Surrogate-model predictions

Q: What does ML-predicted HSE06 hybrid DFT give for Sb on Si's site next to interstitial Mn in diamond cubic Si [Fd-3m] (remark: shallow levels aren't counted)?
A: The (0/+) level relative to the valence band maximum is 1.01 eV.

Q: What does ML-HSE06 hybrid DFT give for the Na_i–N_i pair in zincblende Si0.5Ge0.5 (long-range-ordered alloy)?
A: The binding energy for neutral defects (energy released on pairing) is 1.44 eV.

Task: estimate the surrogate HSE06 hybrid DFT result for the Mn_i–V_O pair in rutile titanium dioxide (remark: shallow levels aren't counted).
Answer: (0/+) level relative to the valence band maximum 3.12 eV

Task: estimate the estimated HSE06 hybrid DFT result for I on O's site next to interstitial F in rutile SnO2 [P42/mnm] (remark: shallow levels aren't counted).
Answer: (0/2+) level relative to the valence band maximum 0.99 eV

Q: What does estimated HSE06 hybrid DFT give for N on Al's site next to Y on Al's site in wurtzite AlN [P63mc]?
A: The binding energy for N_Al⁰ + Y_Al⁰ -> (N_Al–Y_Al)⁰ (energy released on pairing) is 0.78 eV.

Task: estimate the ML-predicted HSE06 hybrid DFT result for the Ge_Si–Fe_Si pair in β-silicon nitride [P63/m] (remark: shallow levels aren't counted).
Answer: (0/+) level relative to the valence band maximum 0.27 eV

Q: What does surrogate HSE06 hybrid DFT give for substitutional Br on the As site neighboring substitutional S on the As site in ZB gallium(III) arsenide (remark: shallow levels aren't counted)?
A: The (+/3+) level relative to the valence band maximum is 0.72 eV.

Q: What does ML-predicted HSE06 hybrid DFT give for the Cu_i–In_Hf pair in ordered Hf0.5Zr0.5O2 [Pc] (long-range-ordered alloy)?
A: The binding energy for In_Hf⁻ + Cu_i⁻ -> (In_Hf–Cu_i)²⁻ (energy released on pairing) is 0.2 eV.

Task: estimate the estimated HSE06 hybrid DFT result for the Ti_Al–Se_O pair in alpha-alumina [R-3c] (remark: shallow levels aren't counted).
Answer: (+/2+) level relative to the valence band maximum 1.26 eV

Task: estimate the estimated HSE06 hybrid DFT result for the Zn_Ca–Be_Ca pair in cubic calcium fluoride.
Answer: binding energy for Be_Ca⁰ + Zn_Ca²⁻ -> (Be_Ca–Zn_Ca)²⁻ (energy released on pairing) 1.14 eV

Q: What does surrogate HSE06 hybrid DFT give for the Ta_Ga–O_P pair in zincblende gallium phosphide?
A: The binding energy for O_P⁻ + Ta_Ga⁰ -> (O_P–Ta_Ga)⁻ (energy released on pairing) is 0.99 eV.

Q: What does ML-estimated HSE06 hybrid DFT give for Na on B's site next to interstitial N in BN [F-43m] (remark: shallow levels aren't counted)?
A: The (+/2+) level relative to the valence band maximum is 0.41 eV.

Task: estimate the ML-estimated HSE06 hybrid DFT result for the Se_O–Li_Hf pair in monoclinic hafnium oxide.
Answer: binding energy for Li_Hf⁻ + Se_O⁴⁺ -> (Li_Hf–Se_O)³⁺ (energy released on pairing) 5.61 eV

Q: What does ML-estimated HSE06 hybrid DFT give for C on Ge's site next to Pd on Ge's site in diamond-cubic Ge [Fd-3m]?
A: The binding energy for C_Ge⁰ + Pd_Ge⁰ -> (C_Ge–Pd_Ge)⁰ (energy released on pairing) is 0.46 eV.

Task: estimate the ML-estimated HSE06 hybrid DFT result for Mo on Y's site next to W on Y's site in cubic Y2O3 [Ia-3].
Answer: binding energy for Mo_Y⁰ + W_Y⁰ -> (Mo_Y–W_Y)⁰ (energy released on pairing) 0.82 eV

Task: estimate the estimated HSE06 hybrid DFT result for the F_i–Ag_Si pair in 4H-silicon carbide [P63mc].
Answer: binding energy for Ag_Si⁰ + F_i⁻ -> (Ag_Si–F_i)⁻ (energy released on pairing) 1.25 eV